## Bi–Ti–O–N glass (36.9 at.% Bi, 5 at.% Ti, 43.6 at.% O and 14.5 at.% N)
ML-r2SCAN meta-GGA results
remark: a learned potential made the glass
static dielectric constant: 27.9

## Y₄As₂PSe (space group #10), (1 0 0) facet
ML-r2SCAN meta-GGA results
work function: 3.20 eV

## Sr₂VCrO₆ (space group #87), neutral O vacancy, O-rich
ML-r2SCAN meta-GGA results
defect formation energy: 3.87 eV

## LaAc₅N₆ (space group #12)
ML-HSE06 hybrid DFT results
estimated band gap: 0.66 eV

## NiPd₅Tl₂H₂ (space group #123), (1 1 1) facet
ML-RPBE results
adsorption energy of COOH by RPBE: -0.53 eV

## Mo₃Si(110) [Pm3̄n]/Sr₃Ti₂O₇(001) [I4/mmm] interface
ML-r2SCAN+rVV10 with HSE06 band edges results
remark: this method failed a lab check
electron barrier: 0.04 eV

## RbZnIn₃ (space group #63)
ML-r2SCAN meta-GGA results
resistivity at 300 K: 22.5 μΩ cm

## Fm-3m K2PdCl6(111) on Ia-3 Sc2O3(100), fit 2
ML-r2SCAN+rVV10 with HSE06 band edges results
valence offset (film less substrate): -0.50 eV

## B–W–O glass (19.8 at.% B, 12.6 at.% W and 67.6 at.% O)
ML-r2SCAN+rVV10 results
remark: a learned potential made the glass
formation energy: -2.33 eV/atom

## YSc₃Mn₃Al₄Fe (space group #51)
ML-r2SCAN meta-GGA results
bulk modulus: 79 GPa

## MgGa₂ZrN₄ (space group #7), N interstitial
ML-HSE06 hybrid DFT results
remark: further charges may be stable
transition level above valence band (0/-1): 2.36 eV

## K₄SiSn₂Te₈S₆ (space group #147)
ML-r2SCAN meta-GGA results
remark: without LO-TO splitting
top optical phonon: 522 cm⁻¹

## Ni₃PdN (space group #221), (2 1 1) facet
ML-r2SCAN meta-GGA results
surface energy: 1.99 J/m²

## ordered Cd₀.₇₅Zn₀.₂₅S (space group #215), Be atom occupying a Cd lattice site, growth conditions most conducive to defect formation
ML-r2SCAN with HSE06 band edges results
remark: further charges may be stable
formation energy with Fermi level in mid gap: 0.34 eV

## a-La₀.₉Sc₀.₁O₁.₅/In₂AsP
ML-r2SCAN with hybrid band edges results
remark: a learned potential made the glass; this method failed a lab check
electron barrier: 2.93 eV

## GeSiTeSe glass (atomic ratio Ge:Si:Te:Se = 14:10:60:16)
ML-r2SCAN+D3 results
remark: a learned potential made the glass
formation energy: -0.02 eV/atom